Neural-network predictions for materials that may not exist:

When Ca3V5Fe4Si5Ge9 [Cm] is calculated with ML-r2SCAN meta-GGA, the bulk modulus is 109 GPa.

When VCrCoPd [Pmmm] is calculated with ML-r2SCAN meta-GGA, the Poisson's ratio is 0.278.

We ran ML-r2SCAN meta-GGA on YGeNi4 [P-6m2] and found that its spin polarization of the density of states at the Fermi level is -9 %.

We ran ML-r2SCAN+rVV10 on Pa6Bi3BSb3C [Cm] and found that its spectral width of the indefinite-permittivity range is 0.000 eV.

We ran ML-r2SCAN+U shifted to the HSE06 gap on Li6ZnHg2Br12 [P2/m] and found that its Abbe value is 17.7.

We ran ML-r2SCAN meta-GGA on Pt4FeCo5 [P4/mmm] and found that its interband part of Im ε(ω) at a photon energy of 1.5 eV is 30.8.

When KRbCd2BrCl5 [Pmc21] is calculated with ML-HSE06 hybrid DFT, the predicted band-gap energy (incl. SOC) is 3.82 eV.

When CsBiO2 [R-3c] is calculated with ML-r2SCAN meta-GGA, the polaronic binding energy of a conduction electron is 138 meV.

We ran ML-r2SCAN meta-GGA on Hf2ZrTi3Fe6Sb6 [P-4m2] and found that its maximum Drude plasma frequency is 1.63 eV.

We ran ML-r2SCAN meta-GGA on Li4OsH6 [R-3c] and found that its maximum phonon frequency is 1948 1/cm.

We ran ML-r2SCAN meta-GGA on Ag5S4 [I-42m] and found that its stiffness matrix element C12 is 54 GPa.

When P-43m Cu3TaS4(100) on P21/c TaON(100) is calculated with ML-r2SCAN+rVV10 with HSE06 band edges, the CBO (Cu3TaS4 − TaON) is 1.45 eV.

We ran ML-r2SCAN+rVV10 on AgScSiSe4 [Imma] and found that its interband part of Im ε(ω) at a photon energy of 1 eV is 1.50.

We ran ML-r2SCAN meta-GGA on Pr3MgNb9In3Ga4 [I4/mcm] and found that its density ρ is 7.54 g/cm^3.

We ran ML-r2SCAN with HSE06 band edges on F on Se's site in CuGaSe2 [I-42d] (in the growth that favours it most) (remark: further charges may be stable) and found that its E_f(q = -1, EF = E_VBM) is 2.92 eV.

We ran ML-r2SCAN meta-GGA on AgPb2Br5 [C2/c] and found that its r²SCAN energy gap without spin-orbit interaction is 2.31 eV.